Estimates for ideal, clean interfaces

With estimated r2SCAN+rVV10, we obtain for skutterudite IrAs3(100) covered by cubic ScSb(100) (remark: this method failed a lab check: work of separation) a work of separation of 1.11 J/m².
With estimated r2SCAN+rVV10, we obtain for cubic CoCr2O4(110) covered by cubic Ir(100) (remark: this method failed a lab check: work of separation) a work of separation of 2.1 J/m².